compound, symmetry, theory, lowest bare plasma energy over all polarisations [eV]
TiZr2InN, No. 123, ML-DFT-r2SCAN, 1.9
ScNi5In4, No. 123, ML-DFT-r2SCAN, 4.7
Mn3FeAl4, P4/mmm, ML-DFT-r2SCAN, 3.3
Y4ZnGa3, No. 229, ML-DFT-r2SCAN, 3.3
Ca3Au2Sc9, No. 71, ML-DFT-r2SCAN, 1.3
Ca6Pt2N, No. 121, ML-DFT-r2SCAN, 2.1
PtCuAl2, No. 123, ML-DFT-r2SCAN, 6.7
HfTiSiP, No. 187, ML-DFT-r2SCAN, 2.7
Ba2PdNi3, No. 69, ML-DFT-r2SCAN, 1.7
Er6Mn23, No. 225, ML-DFT-r2SCAN, 1.2
Ca9Sc12SnAs13, No. 25, ML-r2SCAN+rVV10, 0.7
In2Pd3, No. 115, ML-DFT-r2SCAN, 4.9
Zn5Si2, Ibam, ML-DFT-r2SCAN, 5.2
Rh6IrSn, No. 12, ML-DFT-r2SCAN, 3.3
PtInSi2, P21/m, ML-DFT-r2SCAN, 4.0
Rh4PdGa3, No. 123, ML-DFT-r2SCAN, 3.2